Neural-network predictions for real and hypothetical materials (not calculations).

CoSc2VN4 (cobalt scandium vanadium nitride) (Pmn21) by ML-r2SCAN => mean linear CTE at 300 K 5.3 ppm/°C
CoB2 (cobalt boride) (P6/mmm) by ML-r2SCAN, quasi-harmonic to first order => average linear CTE at 300 K (r2SCAN) 8.0 ppm/°C
InAl intermetallic (Fm-3m) by ML-r2SCAN, quasi-harmonic to first order => average linear CTE at 300 K (r2SCAN) 23.2 ppm/°C
ZnSb4O9 (P2/c) by ML-r2SCAN, quasi-harmonic to first order => average linear CTE at 300 K (r2SCAN) 5.4 ppm/°C
La3InN (lanthanum indium nitride) (Pm-3m) by ML-r2SCAN => mean linear CTE at 300 K 8.6 ppm/°C
Ag3SnBiPd3 intermetallic (Imm2) by ML-r2SCAN+rVV10, quasi-harmonic to first order => average linear CTE at 300 K (r2SCAN) 17.2 ppm/°C
La7Ni17 intermetallic (C2) by ML-r2SCAN => mean linear CTE at 300 K 12.6 ppm/°C
Zn3Ge (zinc germanide) (P63/mmc) by ML-r2SCAN => mean linear CTE at 300 K 25.2 ppm/°C
SiTe2 (Ibam) by ML-r2SCAN+rVV10 => mean linear CTE at 300 K 18.0 ppm/°C
TaTl2 intermetallic (Cmcm) by ML-r2SCAN => mean linear CTE at 300 K 17.5 ppm/°C
GeTi (P3121) by ML-r2SCAN, quasi-harmonic to first order => average linear CTE at 300 K (r2SCAN) 11.3 ppm/°C
SrMn3Al3Ga3O14 (P-3) by ML-r2SCAN => mean linear CTE at 300 K 5.8 ppm/°C
YGa3N4 (yttrium gallium nitride) (Cm) by ML-r2SCAN, quasi-harmonic to first order => average linear CTE at 300 K (r2SCAN) 4.8 ppm/°C
SrBiO(BO3) (Pnma) by ML-r2SCAN => mean linear CTE at 300 K 14.0 ppm/°C
Mg3Ge2 (magnesium germanide) (Fmm2) by ML-r2SCAN, quasi-harmonic to first order => average linear CTE at 300 K (r2SCAN) 19.2 ppm/°C
Zr6ZnBi (Pm-3) by ML-r2SCAN, quasi-harmonic to first order => average linear CTE at 300 K (r2SCAN) 9.5 ppm/°C